Task: estimate the ML-r²SCAN result for BiNb2O7 [P2/m].
Answer: zero-point energy (ZPE) 64.0 meV/atom

Q: What does ML-r²SCAN give for tetragonal SrLa2Si2WO11 [P-4, No. 81]?
A: The zero-point energy (ZPE) is 75 meV/atom.

Task: estimate the ML-r²SCAN result for rhombohedral Mg3Ga(BO3)3 [R-3, No. 148].
Answer: zero-point energy (ZPE) 102 meV/atom

Q: What does ML-r²SCAN give for triclinic CuSnP2O7 [P-1, No. 2]?
A: The zero-point energy (ZPE) is 87 meV/atom.

Task: estimate the ML-r²SCAN result for cubic Sr2Si [Fm-3m, No. 225].
Answer: zero-point energy (ZPE) 23.6 meV/atom

Task: estimate the ML-r²SCAN+U result for tetragonal TiGe3Sb4H4O24 [I-4m2, No. 119].
Answer: zero-point energy (ZPE) 106 meV/atom

Q: What does ML-r²SCAN+U give for rhombohedral MgWF6 [R-3, No. 148]?
A: The zero-point energy (ZPE) is 52.9 meV/atom.

Task: estimate the ML-r²SCAN result for monoclinic Mg2Pd3O8 [C2/m, No. 12].
Answer: zero-point energy (ZPE) 75 meV/atom

Q: What does ML-r²SCAN+U give for In2AlVO6 [R3]?
A: The zero-point energy (ZPE) is 69.5 meV/atom.

Q: What does ML-r²SCAN+U give for monoclinic BaMo3(AuO3)4 [C2, No. 5]?
A: The zero-point energy (ZPE) is 60.7 meV/atom.

Q: What does ML-r²SCAN give for trigonal BaPtF6 [P-31c, No. 163]?
A: The zero-point energy (ZPE) is 50.8 meV/atom.

Q: What does ML-r²SCAN give for monoclinic Zn6C3N2 [C2/m, No. 12]?
A: The zero-point energy (ZPE) is 71.4 meV/atom.

Q: What does ML-r²SCAN+rVV10 give for tetragonal LaCu2SnSb [P4/nmm, No. 129]?
A: The zero-point energy (ZPE) is 22.3 meV/atom.

Task: estimate the ML-r²SCAN result for Sr3Fe4 [P42/mnm].
Answer: zero-point energy (ZPE) 23.7 meV/atom

Q: What does ML-r²SCAN+rVV10 give for tetragonal ScIn2Ag2Te4Se3 [P4/nnc, No. 126]?
A: The zero-point energy (ZPE) is 20.8 meV/atom.

Task: estimate the ML-r²SCAN+rVV10 result for tetragonal Sr5Sb3 [I41/acd, No. 142].
Answer: zero-point energy (ZPE) 17.4 meV/atom